Machine-learning estimates, not calculations

Crystal & Theory & Remark & Work of separation [J/m²] \\
\hline
half-Heusler HoNiSb(110) with a cubic PbTe(110) overlayer & ML-predicted r2SCAN+rVV10 & - & 1.61 \\
tetragonal BaWO$_4$(001) with a cubic KCl(100) overlayer & ML-predicted r2SCAN+rVV10 & - & 0.31 \\
MAX-phase Ti$_2$GaN(0001) with a fcc Rh(110) overlayer & ML-predicted r2SCAN+rVV10 & - & 6.15 \\
P63/mmc Zr(10-10) on Cmcm ZrGe2(010) & ML-predicted r2SCAN+rVV10 & - & 3.96 \\
tetragonal K$_2$MgH$_4$(001) with a CrB-type NiB(010) overlayer & ML-predicted r2SCAN+rVV10 & this method failed a lab check: work of separation & 0.53 \\
orthorhombic BaI$_2$(001) with a tetragonal MnO$_2$(101) overlayer & ML-predicted r2SCAN+rVV10 & - & 0.59 \\
Nb(110) deposited on Na$_2$O(110) & ML-predicted r2SCAN+rVV10 & this method failed a lab check: a work of adhesion's change between two substrates & 1.7 \\
cubic Nb$_3$Al$_2$C(110) with a tetragonal Ti$_5$Se$_4$(100) overlayer & ML-predicted r2SCAN+rVV10 & - & 1.68 \\
tetragonal W$_5$Si$_3$(110) with a hcp Os(10$\bar{1}$1) overlayer & ML-predicted r2SCAN+rVV10 & - & 6.01 \\
hcp Os(10$\bar{1}$1) with a fcc Ni(111) overlayer & ML-predicted r2SCAN+rVV10 & - & 5.44 \\
monoclinic InTaO$_4$(110) with a monoclinic ScNbO$_4$(110) overlayer & ML-predicted r2SCAN+rVV10 & - & 2.92 \\
InSe(0001) [P6$_3$/mmc] with a hexagonal TaSi$_2$(10$\bar{1}$1) overlayer & ML-predicted r2SCAN+rVV10 & this method failed a lab check: work of separation & 0.54 \\
olivine-type BeAl$_2$O$_4$(100) with a tetragonal Ti$_5$Se$_4$(110) overlayer & ML-predicted r2SCAN+rVV10 & this method failed a lab check: work of separation & 0.96 \\
orthorhombic NdGaO$_3$(110) with an oP$_{10}$-CrB$_4$(001) overlayer & ML-predicted r2SCAN+rVV10 & this method failed a lab check: work of separation & 1.97 \\
tetragonal InGaAs$_2$(100) [zincblende (110)] with a cubic TaN(100) overlayer & ML-predicted r2SCAN+rVV10 & this method failed a lab check: work of separation & 1.25 \\
rhombohedral GeTe(11$\bar{2}$0) with a tetragonal BaTiO$_3$(210) overlayer & ML-predicted r2SCAN+rVV10 & - & 0.79 \\
perovskite KMgH$_3$(100) with a cubic Cu$_3$NbS$_4$(100) overlayer & ML-predicted r2SCAN+rVV10 & - & 0.7 \\
rhombohedral AlF$_3$(01$\bar{1}$2) with a trigonal MgI$_2$(0001) overlayer & ML-predicted r2SCAN+rVV10 & - & 0.18 \\
cubic ZnS(100) with a cubic LaPd$_3$(100) overlayer & ML-predicted r2SCAN+rVV10 & this method failed a lab check: work of separation & 1.61 \\
body-centered tetragonal In(101) with a hexagonal Tm(0001) overlayer & ML-predicted r2SCAN+rVV10 & - & 2.4 \\
orthorhombic BaPd(010) with a hexagonal Be(10$\bar{1}$0) overlayer & ML-predicted r2SCAN+rVV10 & - & 1.41 \\
rhombohedral LaCuO$_2$(01$\bar{1}$2) with a cubic Ba$_3$SnO(100) overlayer & ML-predicted r2SCAN+rVV10 & this method failed a lab check: work of separation & 1.01 \\
β-PbF$_2$(111) with a cubic K$_2$Se(111) overlayer & ML-predicted r2SCAN+rVV10 & - & 0.35 \\
Nb(110) on CaSnO3(001) (orthorhombic perovskite structure) & ML-predicted r2SCAN+rVV10 & this method failed a lab check: a work of adhesion's change between two substrates & 3.8 \\